Formula  Symmetry  System  Theory  Remark  Acceptor ionization energy (0/-1) [eV]
Be2CoTe3  Imm2, no. 44  Be_i  ML-HSE06 hybrid DFT  further charges may be stable  1.73
Na2CoSe2  Ibam  Na vacancy  ML-HSE06 hybrid DFT  further charges may be stable  0.36